Machine-learning estimates, not calculations

With estimated HSE06 hybrid DFT, we obtain for Lu on Zr's site next to Si on O's site in monoclinic ZrO2 (P21/c) a complex binding energy for neutral defects (> 0 is attractive) of 2.91 eV. Calculations on the As–Hf complex (As_O–Hf_La) in hexagonal La₂O₃ with ML-HSE06 hybrid DFT yield a complex binding energy for As_O••••• + Hf_La• -> (As_O-Hf_La)•••••• (> 0 is attractive) of 0.45 eV. With ML-predicted HSE06 hybrid DFT, we obtain for the F–S complex (F_O–S_O) in bixbyite In₂O₃ a complex binding energy for F_O• + S_O× -> (F_O-S_O)• (> 0 is attractive) of 0.17 eV. Calculations on the In–Sc complex (In_Si–Sc_Si) in 4H-SiC with ML-HSE06 hybrid DFT yield a complex binding energy for In_Si× + Sc_Si× -> (In_Si-Sc_Si)× (> 0 is attractive) of 0.17 eV. Calculations on the Sn–Zn complex (Sn_Ge–Zn_Ge) in diamond-cubic Ge with ML-estimated HSE06 hybrid DFT yield a complex binding energy for EF at midgap (> 0 is attractive) of -0.08 eV. With ML-estimated HSE06 hybrid DFT, we obtain for the Hf–Cu complex (Hf_Al–Cuᵢ) in alpha-Al₂O₃ a complex binding energy for Hf_Al′ + Cuᵢ′ -> (Hf_Al-Cuᵢ)′′ (> 0 is attractive) of 1.55 eV. Calculations on P on C's site next to interstitial Fe in C (Fd-3m) with ML-HSE06 hybrid DFT yield a complex binding energy for EF at midgap (> 0 is attractive) of -0.81 eV. With estimated HSE06 hybrid DFT, we obtain for the Na–P complex (Na_Sn–P_Sn) in alpha-SnO a complex binding energy for Na_Sn′ + P_Sn• -> (Na_Sn-P_Sn)× (> 0 is attractive) of 0.58 eV. With surrogate HSE06 hybrid DFT, we obtain for the Mn–vacancy complex (Mn_Hf–V_O) in ferroelectric orthorhombic HfO₂ a complex binding energy for Mn_Hf′′′ + V_O′′ -> (Mn_Hf-V_O)′′′′′ (> 0 is attractive) of 0.08 eV. Calculations on the Cl–Fe complex (Clᵢ–Feᵢ) in argutite (GeO₂) with surrogate HSE06 hybrid DFT yield a complex binding energy for EF at the VBM (> 0 is attractive) of -0.92 eV. With ML-predicted HSE06 hybrid DFT, we obtain for interstitial H neighboring interstitial vanadium in wurtzite GaN a complex binding energy for Hᵢ• + vanadiumᵢ•• -> (Hᵢ-vanadiumᵢ)••• (> 0 is attractive) of -0.58 eV. With ML-HSE06 hybrid DFT, we obtain for the As–O complex (As_O–Oᵢ) in wurtzite ZnO a complex binding energy for As_O′ + Oᵢ× -> (As_O-Oᵢ)′ (> 0 is attractive) of 0.16 eV.